Surrogate-model predictions for materials that may not exist

At the ML-HSE06 + spin-orbit coupling level, InAs/In0.4375Al0.25Ga0.3125P on GaAs(001) (remark: this method failed a lab check) shows an electron barrier from the first layer into the second of 0.90 eV.
According to ML-HSE06 + spin-orbit coupling, the ZnTe/Mg0.5Cd0.5S heterojunction (substrate: ZnTe(001)) (remark: this method failed a lab check) has an electron barrier from the first layer into the second of -0.78 eV.
At the ML-HSE06 + spin-orbit coupling level, the In0.0625Al0.6875Ga0.25Sb/InAs heterojunction (substrate: InP(001)) (remark: this method failed a lab check) shows an electron barrier from the first layer into the second of -1.06 eV.
At the ML-HSE06 + spin-orbit coupling level, the CdS0.1875Se0.8125/Cd0.875Mg0.125S0.4375Se0.5625 heterojunction (substrate: GaSb(110)) (remark: this method failed a lab check) shows an electron barrier from the first layer into the second of 0.11 eV.
At the ML-HSE06 + spin-orbit coupling level, AlP/Al0.125Ga0.875As0.1875Sb0.8125 on GaAs0.75P0.25(110) (remark: this method failed a lab check) shows an electron barrier from the first layer into the second of 0.09 eV.
According to ML-HSE06 + spin-orbit coupling, Al0.875Ga0.125As/AlAs0.75P0.25 on InP(001) (remark: this method failed a lab check) has an electron barrier from the first layer into the second of -0.17 eV.
At the ML-HSE06 + spin-orbit coupling level, the GaAs0.0625Sb0.9375/Zn0.625Cd0.375S0.125Se0.875 heterojunction (substrate: GaSb(001)) (remark: this method failed a lab check) shows an electron barrier from the first layer into the second of -0.30 eV.
At the ML-HSE06 + spin-orbit coupling level, GaAs/In0.1875Al0.75Ga0.0625As0.5625P0.4375 on Ge(110) (remark: this method failed a lab check) shows an electron barrier from the first layer into the second of 0.09 eV.
According to ML-HSE06 + spin-orbit coupling, the Al0.875Ga0.125As/AlAs0.375Sb0.625 heterojunction (substrate: InAs(001)) (remark: this method failed a lab check) has an electron barrier from the first layer into the second of 0.38 eV.
At the ML-HSE06 + spin-orbit coupling level, the In0.0625Al0.9375P/In0.125Al0.875As0.375P0.625 heterojunction (substrate: GaAs(001)) (remark: this method failed a lab check) shows an electron barrier from the first layer into the second of 0.20 eV.
At the ML-HSE06 + spin-orbit coupling level, the AlAs0.75P0.25/Al0.25Ga0.75As0.375P0.625 heterojunction (substrate: AlAs0.25P0.75(110)) (remark: this method failed a lab check) shows an electron barrier from the first layer into the second of 0.42 eV.
According to ML-HSE06 + spin-orbit coupling, the Zn0.1875Cd0.8125Se/In0.6875Ga0.3125As0.5P0.5 heterojunction (substrate: In0.375Al0.625As(001)) (remark: this method failed a lab check) has an electron barrier from the first layer into the second of 0.14 eV.